crystal & symmetry & functional & plasma frequency [eV] \\
\hline
Y2NpS3 & Cmmm & ML-r2SCAN meta-GGA & 4.10 \\
Ga$_5$LiRu$_2$Ta$_4$V$_6$ & Cmmm & ML-r2SCAN meta-GGA & 2.34 \\